Neural-network predictions for real and hypothetical materials (not simulated directly):

According to ML-DFT-r2SCAN, beryllium in aluminum at 850 K has a GB segregation free energy of -0.37 eV. At the ML-DFT-r2SCAN level, Cu2La3Zr [P4/mmm] shows a plasma energy of 3.71 eV. At the ML-r²SCAN+rVV10 level, the neutral O vacancy in C10H22N4O10 [C2] (oxygen-rich environment) shows a formation enthalpy of 2.55 eV. According to ML-r²SCAN+rVV10, non-crystalline aluminum titanium tantalum oxide (Al0.83Ti0.13Ta0.04O1.605) (remark: a learned potential made the glass) has a Young modulus of 157 GPa. According to ML-DFT-r2SCAN, BaS16Ti10 [P-42_1m] has a shear modulus G of 39.8 GPa. According to ML-r²SCAN+rVV10, Immm Li2PdO2(001) on F-43m GaAs(110) (remark: this method failed a lab check) has an interface separation energy of 0.38 J m⁻². At the ML-r²SCAN+rVV10 level, a (100) slab of AGGS [I-4] (from the bulk band edges) shows an ionization potential of 6.96 eV. At the ML-r²SCAN+rVV10 level, amorphous Ti33Zr28Al23Si16 oxide (remark: a learned potential made the glass) shows a ρ of 3.96 g/cm3. At the ML-r²SCAN with HSE06 band edges level, ScCu2Ga in contact with AlN(000-1) (remark: this method failed a lab check) shows an n-type Schottky barrier height of 1.57 eV. At the ML-r²SCAN+rVV10 level, Cl11Na [P-1] shows a mh* of 4.0 mₑ. At the ML-DFT-HSE06 level, C5H6CoO4 [P2/c] shows a predicted energy gap of 4.39 eV. At the ML-DFT-r2SCAN level, non-crystalline AlBaON (36.5 at.% Al, 8.6 at.% Ba, 38.5 at.% O and 16.5 at.% N) (remark: a learned potential made the glass) shows a static k value of 10.5. At the ML-r²SCAN+rVV10 level, the Re(0001)/1L-ZrS2 junction shows a Wad (unrelaxed) of 1.76 J m⁻². According to ML-r²SCAN+rVV10, C16H10FNO2 [R3m] has an enthalpy of formation of -0.13 eV atom⁻¹. According to ML-r²SCAN+U, with HSE06's ε∞, AmFeO6SnSr [C2] has a static relative permittivity of 19.2. At the ML-DFT-HSE06 level, SeSr3Te2 [Immm] shows a predicted energy gap of 2.52 eV. According to ML-r²SCAN+rVV10 with HSE06 band edges, the interface between CuAu(101) and rutile-structured SiO2(110) has an n-type Schottky barrier height of 3.51 eV. According to ML-DFT-r2SCAN, ordered Si0.25Ge0.75SO4 [Pmc2_1] has an enthalpy of formation of -1.52 eV atom⁻¹. At the ML-r²SCAN+rVV10 level, monoclinic MgWO4(110)/tetragonal Na2HgO2(110) (remark: this method failed a lab check) shows an interface separation energy of 0.86 J m⁻². At the ML-r²SCAN+rVV10 level, monolayer MoS2 on WSi2(110) shows a Wad (unrelaxed) of 0.95 J m⁻². According to ML-DFT-r2SCAN, CaO12S3Ti [R3c] (remark: without LO-TO splitting) has an ω_max(Γ) of 1354 cm^-1. According to ML-r²SCAN with HSE06 band edges, HfRh in contact with H-terminated diamond(110) (remark: this method failed a lab check) has an n-type Schottky barrier height of 4.70 eV. According to an ML model of a dielectric-dependent hybrid with spin–orbit coupling, the interface of β-Al0.5In0.5GaO3 with β-AlGaO3 on β-Ga2O3(−201) (remark: this method failed a lab check) has a conduction band lineup (second layer measured from the first layer) of 0.73 eV. According to ML-r²SCAN with hybrid band edges, the 4H-SiC–a-Ga0.6La0.4O0.91N0.39 interface (remark: a learned potential made the glass; this method failed a lab check) has a conduction band offset (insulator relative to the semiconductor) of -0.31 eV.